Mn2Ta2O7 (space group C2/m), (010) surface, from the bulk band edges | ML-hybrid DFT (HSE06) | E_vac − E_VBM 6.6 eV